{"formula": "a-SiO2/(Sn,Zr)Ox/a-HfO2 (Sn:Zr = 75:25 in the interlayer)", "xc": "ML-r²SCAN", "remark": "a learned potential made the glass; this method failed a lab check; the HfO2 is largely crystalline", "threshold voltage shift [V]": -0.057}